Output of a DFT surrogate for known or invented materials (not first-principles results).

We ran ML-hybrid DFT (HSE06) on Mg$_{3}$GaZrTe$_{4}$ [No. 215] and found that its estimated bandgap energy is 0.29 eV.

When FeAcZn$_{2}$O$_{8}$ [No. 82] is calculated with ML-r2SCAN+U, the enthalpy of formation is -1.54 eV per atom.

When the ruthenium aluminide (110)/ML molybdenum diselenide junction is calculated with ML-r2SCAN+rVV10, the energy per unit area to separate the interface into unrelaxed slabs is 1.36 J/m^2.

We ran ML-r2SCAN+rVV10 with HSE06 band edges on a film of P6/mmm niobium diboride (0001) on F$\bar{4}$3m zinc sulfide (110) (remark: this method failed a lab check) and found that its electron barrier height is 0.86 eV.

When a Se self-interstitial (Se$_{\mathrm{i}}$) in Sr$_{2}$SeS [No. 166] (in the growth that favours it most) is calculated with ML-r2SCAN+rVV10 with HSE06 band edges (remark: further charges may be stable), the energy of defect formation with the Fermi level at the gap centre is 1.99 eV.

We ran ML-DFT (r2SCAN) on c-BN (110) contacted by Pd$_{2}$Ge and found that its interface energy is 4.07 J/m^2.

We ran ML-DFT (r2SCAN) on LaCaNi$_{3}$ [No. 63] and found that its ω$_{p}$ is 2.73 eV.

We ran ML-r2SCAN+rVV10 on Ca$_{2}$SnSb$_{6}$ [No. 12] and found that its modulus of rigidity is 19.4 GPa.